Estimates, from a fitted model

compound | ML-estimated E_g [eV]
Zn₀.₉₁Hg₀.₀₉Te: 1.8
Ga₅Te₈Au: 1.0
YGaAs₂: 0.9
Sr₂Sb₁.₁₆Ru₀.₈₄S₃O₂ (P2₁/c): 1.0
MgTa₂Se₆: 0.59
NiP₀.₇₅Zr₀.₂₅Se₃: 1.1
Lu₀.₅₅Tb₀.₄₅VO₄ (I4₁/amd): 3.6
FeRh₁.₉₄Ga₀.₀₆S₄: 0.57
In₂Cu₂GeSe₆: 1.3
BaInAgTe₃: 1.2
CdAg2GeSe3S: 1.7
La₀.₈₃V₀.₁₇MnO₃: 1.5
Na₀.₅GePb₁.₇₁Bi₀.₀₄S₄: 2.0
Mg(BeSb)2: 0.58
Ag0.9Na0.1Br: 2.4
AgAlGeTe₄: 1.0
KCd4In5O12: 2.7
AgHgAsSe₃: 1.4
V₃H₈B₂Se₈: 1.9
Ta₂Zr₄S₁₃ (P1̄): 1.0
Na₂GeSeS₂: 2.8
SnBr₃: 3.1
FeSi₀.₄₉Ge₀.₅₁: 0.11
Sn₀.₂Ge₀.₈S: 1.4